About these data: all values are estimated by a machine-learned model of the named method and are neither calculated nor measured. Some random noise has been added.

The binding energy (energy released when two neutral defects form a neutral pair) obtained with ML-predicted HSE06 for Sn at a site normally held by Si and one F atom in an interstitial position in adjacent positions in the SiGe, ordered as zinc blende (the real alloy is random) lattice is 0.6 eV.
ML-predicted HSE06 puts the pair binding energy (neutral charge states, negative if unbound) for Al occupying one Si site and the F interstitial in adjacent positions in the SiGe (F-43m) lattice at about 1.0 eV.
With exchange and correlation described by ML-predicted r2SCAN, the segregation energy (negative when the best interface site is more stable than a site inside the semiconductor) for interstitial Na at the plane of contact between amorphous Tm0.9Zn0.1O1.45 and Ge(001) (remark: an idealized interface; a learned potential made the glass) is -3.03 eV.
Result for a layer of Ir(111) on a substrate of CaSnO3(001) (orthorhombic perovskite structure) with 2.2 Cl atoms per square nanometre sandwiched between them (remark: this method failed a lab check: a work of adhesion's change between two substrates), ML-predicted r2SCAN+rVV10 level, relaxed work of adhesion: 0.75 J/m².
Entry for a pair of adjacent defects in SiGe, ordered as zinc blende (the real alloy is random) comprising the Au interstitial and Bi on the Ge sublattice (remark: all defects neutral): ML-predicted HSE06 defect-defect binding energy = about 0.54 eV.
For reference, the ML-predicted r2SCAN energy of segregation (dopant at the optimal interface site minus dopant in the semiconductor) for a single O interstitial sitting between the Ni2Si (Co2Si type) film and the SiGe(110) surface (remark: an idealized interface) is -0.9 eV.
In ML-predicted HSE06, the binding energy (drop in energy from two distant neutral defects to one neutral pair) associated with substitutional Ga on the Ge site directly beside the Sr_Ge substitutional defect in SiGe, ordered as zinc blende (the real alloy is random) is 0.6 eV.
Property: work of separation (relaxed, with the impurity staying on whichever surface gives the lower energy); system: an overlayer of TiAl(101) on NiGe(111) (MnP structure) with an amount of P equivalent to 2/3 ML at the buried interface (remark: not checked against measurements); ML-predicted r2SCAN value: about 1.12 J/m2.
As for Pd(001)/X2 oxyorthosilicate-type Y2SiO5(-111) with 4.0 C atoms per square nanometre between film and substrate (remark: this method failed a lab check: a work of adhesion's change between two substrates), the relaxed separation work with ML-predicted r2SCAN+rVV10 comes out at about 1.4 J/m2.
Entry for an interface holding Ti at 1.17 monolayer coverage between Sn(100) and TaC(001) (rock salt structure) (remark: not checked against measurements): ML-predicted r2SCAN relaxed separation work (lower of the values for leaving the impurity on the film or on the substrate) = 2.9 J/m².
The predicted best-site segregation energy (interface minus semiconductor interior) for one Cu atom in an interstitial position at the interface of Si(110) with an overlayer of CoSi2 (remark: an idealized interface), using ML-predicted r2SCAN, is -1.0 eV.
For one Cr atom in place of a host Si atom immediately neighbouring a single Fe atom replacing Ge in SiGe, the pair dissociation energy (energy needed to split the neutral pair into isolated neutral defects) at the ML-predicted HSE06 level of theory is 1.3 eV.
What does ML-predicted r2SCAN+rVV10 give for the relaxed work of adhesion of Nb(110) deposited over 11.4 atoms/nm² of Mg on wurtzite-type GaN(10-10) (remark: this method failed its lab check)? about 2.4 J/m².
If ML-predicted HSE06 is used for monolayer MoTe2 containing Bi occupying one Mo site and one Zn atom adsorbed on the sheet as nearest neighbours, the resulting neutral-pair binding energy is 2.0 eV.
With exchange and correlation described by ML-predicted r2SCAN, the segregation energy per dopant atom for Te on a host lattice site at the plane of contact between Ni3Ge (Cu3Au type) and Si(111) (remark: an idealized interface) is about -1.8 eV.
